{"compound": "In0.625Al0.375As0.6875P0.3125/MgS on GaSb(001)", "method": "ML-HSE06 + spin-orbit coupling", "remark": "this method failed a lab check", "conduction band lineup (MgS measured from In0.625Al0.375As0.6875P0.3125) [eV]": 0.76}